Estimates for ideal, clean interfaces

crystal; functional; work of separation [J/m²]
ZrRh₃(100) [Pm3̄m]/Pt(111) [Fm3̄m] interface; ML-r2SCAN+rVV10; 4.99